| formula | symmetry | system | functional | remark | result |
|---|---|---|---|---|---|
| amorphous Y41Zn31Fe28 oxide | - | - | ML-r²SCAN | a learned potential made the glass | low-frequency dielectric constant 16.8 |
| Pb (100)–monolayer MoSi2N4 interface | - | - | ML-r²SCAN+rVV10 with HSE06 band edges | this method failed a lab check | n-type Schottky barrier height 0.20 eV |
| CaCd2S3 | Cc | - | ML-HSE06 | - | estimated energy band gap 2.95 eV |
| Cr3C2 (001) on a SrBi2Ta2O9 (110) substrate | - | - | ML-r²SCAN+rVV10 | this method failed a lab check | W_sep 2.38 J m-2 |
| Al alloyed with Ta (T = 550 K) | - | - | ML-r²SCAN | - | intergranular segregation free energy -0.32 eV |
| TaLi7O6 | R3 | substitutional Mn on the Li site | ML-DD-RSH-CAM | further charges may be stable | E(0/+) - E_VBM 6.44 eV |
| NbLaO4 | Pna2_1 | temperature: 300 | ML-r²SCAN | - | isotropic average of the lattice thermal conductivity tensor at 300 K without isotopic disorder (phonon Boltzmann equation, r2SCAN meta-GGA) 1.78 W/(m K) |
| Ge | R-3m | migration of the Ge vacancy, path: the easiest | ML-HSE06 on a learned potential's paths | - | migration energy barrier 0.30 eV |